Machine-learning estimates, not calculations

According to ML-HSE06, P substituting for O paired with the Na_Hf substitutional defect at nearest-neighbour distance in polar orthorhombic HfO2 has a reaction energy gain for Na_Hf(-1) + P_O(+5) → Na_Hf–P_O(+4) of 4.81 eV. At the ML-DFT-r2SCAN level, vanadium migration by the interstitial mechanism in ZrSiO4 (I41/amd) (zircon-type, charge +5) shows a migration barrier of 0.92 eV. According to ML-r2SCAN, migration of interstitial Ni in YF3 (Pnma) (orthorhombic, charge +3) has a migration barrier of 1.9 eV. At the surrogate HSE06 level, the H_C-Se_C complex in diamond shows a pair binding energy (H_C(-1) + Se_C(+2) → H_C–Se_C(+1)) of 4.77 eV. At the estimated HSE06 level, the Li_Zn-K_i complex in wurtzite ZnO shows a binding energy (positive if they attract) (Li_Zn(-1) + K_i(+1) → Li_Zn–K_i(0)) of 0.85 eV. According to estimated HSE06, a Ga atom occupying an Al site paired with an extra, interstitial Mn atom in α-Al2O3 (remark: shallow levels aren't counted) has a transition level above valence band (+2/+1) of 3.43 eV. At the ML-estimated HSE06 level, a B atom occupying a Si site next to Re replacing a Si atom in alpha-quartz SiO2 shows a reaction energy gain for B_Si(-1) + Re_Si(0) → B_Si–Re_Si(-1) of 0.42 eV. According to ML-predicted HSE06, the nearest-neighbour configuration of Ga substituting for Ce and substitutional Re on the Ce site in ceria (CeO2) has a binding energy (attraction positive) for Ga_Ce(-1) + Re_Ce(0) → Ga_Ce–Re_Ce(-1) of 0.39 eV. At the ML-estimated HSE06 level, the 1NN complex of the Ta-on-In substitution with a single Hf atom replacing In in bixbyite In2O3 shows a binding energy, neutral complex from neutral partners of -0.58 eV. According to ML-estimated HSE06, the first-neighbour pair formed by substitutional Cl on the O site and substitutional Zn on the Ti site in tetragonal SrTiO3 has an energy released by the reaction Cl_O(+1) + Zn_Ti(-2) → Cl_O–Zn_Ti(-1) of 0.5 eV. At the ML-HSE06 level, the Si_Be-H_i pair in wurtzite BeO (P63mc) shows a binding energy (positive if they attract) (Si_Be(+2) + H_i(-1) → Si_Be–H_i(+1)) of 2.91 eV. According to ML-predicted r2SCAN, interstitial S, q = 0 in Y2O3 (Ia-3) (bixbyite) has a migration barrier of 1.21 eV. At the surrogate HSE06 level, a complex of beryllium in place of one silicon atom and substitutional nitrogen on the silicon sublattice in 4H-SiC (P63mc) shows a binding energy (positive if they attract) (Be_Si(-1) + N_Si(+1) → Be_Si–N_Si(0)) of 0.97 eV. According to ML-predicted HSE06, substitutional Hf on the In site and a single In vacancy on neighbouring sites in zinc-blende InP has an energy lowering upon pairing, Hf_In(+1) + v_In(-3) → Hf_In–v_In(-2) of 1.01 eV. According to surrogate HSE06, an O_i interstitial beside iron at a gallium site in wurtzite GaN has a defect-pair binding energy for Fe_Ga(0) + O_i(+1) → Fe_Ga–O_i(+1) of 0.45 eV. At the ML-estimated HSE06 level, one Zn atom in place of a host Ge atom immediately neighbouring S occupying one Ge site in alpha-Ge shows a fixed-charge binding energy for S_Ge(+2) + Zn_Ge(-2) → S_Ge–Zn_Ge(0) of 1.73 eV.